Estimates, from a fitted model

Columns: ML-estimated volume per atom [Å³]; ML-estimated shear modulus [GPa]; ML-estimated hardness H [GPa]; ML-estimated bulk modulus [GPa]
ZnSiSb2 is 27 33.2 5.6 59
Sr₃CeNC₃O₁₃ is 13.3 28.5 2.81 65
P2₁2₁2₁ BaH₂SeO₄ is 13.9 16.2 2.12 33
R-3m EuFeO2 is 13.6 53 5.6 100
TlGa₀.₅Si₀.₅Te₂ is 31 10.2 1.09 22
H₇C₆ClON₂ is 10.3 6.0 1.45 13
HgSbSeO3F7 is 15.2 11.0 1.61 24
Cmcm La6BS6N3 is 22 36.6 4.71 75